Estimates, from a fitted model

For each compound: ML-estimated bulk modulus [GPa]; ML-estimated characteristic Debye temperature [kelvin]
C2Pt, 183, 385
Cd8Ce2P, 63, 190
GeNiSe [Pca2_1], 118, 355
NTa3Ti3, 208, 352
Ba2MgSO6, 103, 439
FeH2, 117, 640
La3Ni2S7, 69, 302
Mo5P6, 202, 563
Fe4RbSb12, 83, 276
Ni2W3Ca0.8O0.2, 214, 316
CaFe4Sb10.2P1.8, 98, 317
AsSr, 45.8, 252
AlO6Yb3, 165, 440
GeC1.017N0.0045B0.0105, 187, 723
Ir0.182Mn0.728Se2, 57, 241
Fe2Na, 62, 312